formula  symmetry  theory  interband imaginary permittivity ε″ at 2 eV
Sr2Cu2B2CN  P4mm  ML-r2SCAN meta-GGA  7.1
Al4RuCu15  P4/mmm, tetragonal  ML-r2SCAN meta-GGA  13.5